# ML estimates for possibly hypothetical materials (not calculations)

We ran ML-DFT-r2SCAN on a (111) slab of MnNi$_2$Pt$_9$ (No. 123) and found that its E$_{surf}$ is 2.0 J/m2.
We ran ML-DFT-r2SCAN on Y3Ba on amorphous Al2O3 (remark: a learned potential made the glass) and found that its work of adhesion W$_{ad}$ for rigid separation is 3.0 J/m2.
We ran ML-DFT-r2SCAN on Hf$_6$Y$_2$N (No. 225) and found that its plasma frequency ω$_p$ is 2.6 eV.
When Bi$_2$MgPuO$_6$ (No. 14) is calculated with ML-DFT-HSE06 (remark: without LO-TO splitting), the highest optical phonon frequency at Γ is 613 cm⁻¹.
When Ba$_{17}$Ca$_9$MnO$_{27}$ (No. 156) is calculated with ML-PBE0, the heat of formation is -2.6 eV/atom.
When GaF (gallium monofluoride) (No. 14) is calculated with ML-GW (G0W0@r2SCAN), the estimated band gap is 1.2 eV.
We ran ML-r2SCAN+rVV10 on the (0001) surface of BiSnP2Se6 (P-31c) and found that its ionization potential (IP) is 5.6 eV.
When GeSi$_2$As$_3$ (No. 8) (300 K) is calculated with ML-DFT-r2SCAN, the isotopically pure κ$_{ph}$ is 21 W/(m K).
When amorphous Ta57W23Y20 oxynitride with 40% N is calculated with ML-r2SCAN+rVV10 (remark: a learned potential made the glass), the E is 117 GPa.
When amorphous SiO2/HfO2 with an oxide layer of 50% P and 50% Sm is calculated with ML-DFT-r2SCAN (remark: a learned potential made the glass; this method failed a lab check; the HfO2 is largely crystalline), the V$_t$ shift is -0.39 V.
When the AlGaAs (Al content 43.75%)–InAlP (In content 25%) heterointerface grown on GaAs(110) is calculated with ML-HSE06 + spin-orbit coupling (remark: this method failed a lab check), the conduction-band offset (In$_{0.25}$Al$_{0.75}$P minus Al$_{0.4375}$Ga$_{0.5625}$As) is -0.4 eV.
We ran ML-r2SCAN+rVV10 on a-Al-As-Te-Se (27 at.% As, 24 at.% Te and 17 at.% Se, balance Al) (remark: a learned potential made the glass) and found that its E is 34 GPa.
We ran ML-DFT-r2SCAN on Sr$_2$Mg$_2$Zn$_{15}$ (No. 166) and found that its plasma frequency ω$_p$ is 4.5 eV.
When Li$_2$Ni$_{19}$Si$_6$O$_{32}$ (No. 12) is calculated with ML-DFT-r2SCAN, the shear modulus of elasticity is 105 GPa.
When ZnZr(SO4)3 (R3c) is calculated with ML-DFT-r2SCAN (remark: without LO-TO splitting), the highest optical phonon frequency at Γ is 1347 cm⁻¹.
We ran ML-r2SCAN+rVV10 on Na$_2$CeAsS$_3$Cl$_2$ (No. 62) and found that its electron effective mass is 15 mₑ.